Estimates for ideal, clean interfaces

We ran estimated r2SCAN+rVV10 on Fd-3m NdPt2(100) on I4/mmm TaNi2(112) and found that its work of separation per unit area is 3.88 J m⁻².
We ran estimated r2SCAN+rVV10 on TiRu(111)/Cd2GeAs4(100) (remark: this method failed a lab check: work of separation) and found that its work of separation per unit area is 3.13 J m⁻².